Approximate values from a learned model for possibly hypothetical materials (not calculations)

[ML-r2SCAN] MoZn5 (Cmmm): lowest plasma frequency = 3.5 eV
[ML-r2SCAN] K3Hf4Sb4Pd22Au2 (P3): lowest plasma frequency = 1.2 eV